Estimates for ideal, clean interfaces

F-43m CdS(110) on Fm-3m PbTe(110); ML-estimated r2SCAN+rVV10; interface separation energy 0.42 J/m^2